Surrogate-model predictions

surrogate r²SCAN predicts that Cu hopping between interstitial positions in magnesia (MgO) (q=+2) has a migration barrier of 0.78 eV.

surrogate HSE predicts that the Te-Sr pair (Te_{O}–Sr_{La}) in hexagonal lanthanum(III) oxide (remark: shallow levels aren't counted) has a (+5/+3) thermodynamic transition level below the conduction band edge of 4.34 eV.

estimated HSE predicts that N on O's site next to Nb on Ga's site in InGaZnO4 (P2/m) (an ordered alloy) (remark: shallow levels aren't counted) has a (+2/+1) thermodynamic transition level below the conduction band edge of 2.27 eV.

ML-estimated r²SCAN gives Lu migration by the interstitial mechanism in LiTaO3 (R3c) (rhombohedral, charge +3) a migration barrier of 3.22 eV.

ML-estimated HSE gives the Sr-Sc pair (Sr_{Ga}–Sc_{Ga}) in β-gallia a complex binding energy (Sc_{Ga}⁰ + Sr_{Ga}⁰ → (Sc_{Ga}–Sr_{Ga})⁰, positive means attraction) of 0.1 eV.

ML-estimated HSE gives the Ge-Ga pair (Ge_{Ga}–Ga_{As}) in gallium(III) arsenide (GaAs) a complex binding energy (neutral pair from neutral constituents, positive means attraction) of 1.75 eV.

surrogate HSE gives the H-Sc pair (Hᵢ–Sc_{Ge}) in rutile germanium oxide (P4₂/mnm, #136) a complex binding energy (Sc_{Ge}⁻¹ + Hᵢ⁺¹ → (Sc_{Ge}–Hᵢ)⁰, positive means attraction) of 0.74 eV.

ML-predicted HSE predicts that the Sc-N pair (Sc_{Si}–N_{C}) in β-silicon carbide has a complex binding energy (neutral pair from neutral constituents, positive means attraction) of 3.23 eV.

surrogate HSE gives Si on O's site next to interstitial H in ceria (CeO2) (Fm-3m) a complex binding energy (neutral pair from neutral constituents, positive means attraction) of 1.58 eV.

ML-predicted HSE gives vacancy-assisted diffusion of substitutional Ba on Zr sites in monoclinic zirconium oxide (P2₁/c, #14) (q=-6) a migration barrier of 2.95 eV.

ML-predicted r²SCAN gives P hopping between interstitial positions in polar orthorhombic hafnium dioxide (Pca2₁, #29) (q=-3) a migration barrier of 1.25 eV.

ML-predicted HSE predicts that the Sr-Al pair (Sr_{Hf}–Al_{Zr}) in ordered Hf₀.₅Zr₀.₅O₂ (Pc, #7) (alloy in an ordered configuration) has a complex binding energy (Al_{Zr}⁻¹ + Sr_{Hf}⁻² → (Al_{Zr}–Sr_{Hf})⁻³, positive means attraction) of 0.04 eV.

ML-r²SCAN gives Ag hopping between interstitial positions in tetragonal stannous oxide (P4/nmm, #129) (q=+2) a migration barrier of 0.53 eV.

ML-estimated HSE predicts that Fe on Al's site next to La on Al's site in alpha-Al2O3 (R-3c) (remark: shallow levels aren't counted) has a (-1/-2) thermodynamic transition level above the valence band edge of 7.37 eV.

ML-estimated r²SCAN gives P migration by the interstitial mechanism in Y2O3 (Ia-3) (bixbyite, charge +5) a migration barrier of 2.74 eV.

ML-estimated HSE predicts that the Si-Sc pair (Si_{Ca}–Sc_{Ca}) in fluorite calcium fluoride (remark: shallow levels aren't counted) has a (+3/+1) thermodynamic transition level above the valence band edge of 6.12 eV.